Compound & Symmetry & System & Method & Remark & Result \\
\hline
monolayer MoTe2 on In(001) & - & - & ML-r2SCAN+rVV10 with HSE06 band edges & this method failed a lab check & n-type barrier height 0.46 eV \\
BaS$_3$(100) on top of AgInTe$_2$(001) & - & - & ML-r2SCAN+rVV10 with HSE06 band edges & - & VBO (film relative to the substrate) -0.97 eV \\
Sr$_2$RhIrZn$_6$ & P4/mmm & - & ML-r²SCAN & - & E$_f$ -0.36 eV per atom \\
amorphous SiO$_2$/HfO$_2$ with a mixed-oxide dipole layer (50% Mo, 50% Nd) & - & - & ML-r²SCAN & a learned potential made the glass; this method failed a lab check; the HfO2 is largely crystalline & threshold voltage shift ΔV$_{th}$ -0.371 V \\
Co$_3$Bi$_2$F$_{15}$ & P-1 & - & ML-r2SCAN+U & - & predicted energy band gap 2.06 eV \\
Ga$_{0.5625}$In$_{0.4375}$P–Al$_{0.625}$Ga$_{0.375}$As$_{0.5625}$P$_{0.4375}$ heterointerface grown on AlP$_{0.875}$Sb$_{0.125}$(110) & - & - & ML-HSE06 with spin–orbit coupling & this method failed a lab check & VBO (first layer relative to the second layer) 0.15 eV \\
Mg4ZnAgPd & Cmmm & - & ML-r²SCAN & - & predicted energy band gap 0.00 eV \\
K$_5$AuO$_2$I$_2$ & Pbam & - & ML-r2SCAN+rVV10 & - & E$_f$ -1.43 eV per atom \\
Cd$_{0.5}$Mg$_{0.5}$S$_{0.5}$Se$_{0.5}$–In$_{0.3125}$Al$_{0.6875}$As$_{0.5625}$Sb$_{0.4375}$ heterointerface grown on GaAs(110) & - & - & ML-HSE06 with spin–orbit coupling & this method failed a lab check & VBO (first layer relative to the second layer) -1.95 eV \\
Be2GeSiBN5 & C2 & (201) surface, from the bulk band edges & ML-HSE06 & - & E$_{vac}$ − E$_{VBM}$ 7.30 eV \\
Ta$_5$Ge$_3$ & I4/mcm & Ge–Ta exchange defect, charge: 0 & ML-r²SCAN & - & formation energy of a close antisite pair 3.41 eV \\
K5Y2Si4O13F & P21/m & Br on F's site & ML-HSE06 & further charges may be stable & (+/0) charge transition level above the VBM 0.53 eV \\
HgCd$_4$S$_5$ & R3m & - & ML-BEEF-vdW & - & predicted energy band gap 0.49 eV \\
amorphous W51Y17Zr17Al15 & - & - & ML-r²SCAN & a learned potential made the glass; the modulus is about 15% above a fully relaxed glass's & elastic modulus 109 GPa \\
KZn2Po2 & I4/mmm, no. 139 & - & ML-r²SCAN & - & E$_f$ -0.45 eV per atom \\
Zn$_3$CrN$_4$ & Pmn2$_1$ & - & ML-r²SCAN & - & ε(0) 16.7 \\
Ca2InAsS2 & Pmn21 & (010) surface & ML-r²SCAN & - & surface energy 0.53 J m⁻² \\
Ca$_2$PdCuP$_2$ & P-6m2 & neutral Ca-site vacancy (V$_\text{Ca}$), calcium chemical potential at its upper limit & ML-r²SCAN & - & formation energy 3.97 eV \\
Na$_7$O$_2$Br$_3$ & I4/mmm & Br–Na exchange defect, charge: 0 & ML-r²SCAN & - & formation energy of a close antisite pair 3.30 eV \\
amorphous Sb–S (83 at.% Sb and 17 at.% S) & - & - & ML-r2SCAN+D3 & a learned potential made the glass & predicted band gap E$_g$ excluding band-tail states 1.05 eV \\
Sc$_4$Pd$_2$PtS & R-3m & - & ML-r²SCAN & - & G 36.9 GPa \\
Rh$_3$Co$_4$Ge & I4/mmm & (100)-oriented surface & ML-r²SCAN & - & E$_{vac}$ − E$_F$ 4.79 eV \\
ScVO$_4$ & Cmcm & N replacing O (N$_\text{O}$), in the growth environment that most promotes this defect & ML-r2SCAN with HSE06 band edges & further charges may be stable & midgap formation energy 3.67 eV \\
ZnGa$_2$GeN$_4$ & I-42m & Ga-on-Zn antisite (Ga$_\text{Zn}$) & ML-r2SCAN with HSE06 band edges & further charges may be stable & (+/0) charge transition level above the VBM 3.01 eV \\
amorphous Si–Te–S (11 at.% Si, 58 at.% Te and 31 at.% S) & - & - & ML-r2SCAN+rVV10 & a learned potential made the glass & elastic modulus 17.3 GPa \\
Pb2ZnO2Br2 & C2/m & - & ML-r2SCAN+rVV10 & - & predicted energy band gap 2.68 eV \\
ErNi2B2 & C2/c, no. 15 & (11-1) facet & ML-r2SCAN+rVV10 & - & surface energy 2.24 J m⁻² \\
Mg$_2$GeO$_4$ & Fd-3m & Ni replacing Mg (Ni$_\text{Mg}$) & ML-r2SCAN with HSE06 band edges & further charges may be stable & (0/-) charge transition level above the VBM 5.44 eV \\
Ge$_3$N$_4$(10-10) on top of trigonal SiO$_2$(10-11), lattice match 2 & - & - & ML-r2SCAN+rVV10 with HSE06 band edges & - & VBO (film relative to the substrate) 2.30 eV \\
BaZn$_2$P$_2$WO$_{10}$ & Pnma & K replacing Ba (K$_\text{Ba}$) & ML-HSE06 & further charges may be stable & (0/-) charge transition level above the VBM 0.70 eV \\
In$_{0.25}$Ga$_{0.75}$As$_{0.75}$Sb$_{0.25}$–ZnTe$_{0.75}$S$_{0.25}$ heterointerface grown on GaAs(001) & - & - & ML-HSE06 with spin–orbit coupling & this method failed a lab check & CBO (second layer relative to the first layer) 0.66 eV \\
Cs$_{14}$Ba$_7$AlPb$_7$F$_{45}$ & P2$_1$/c & - & ML-r²SCAN & - & m$_e$* 1.52 m₀ \\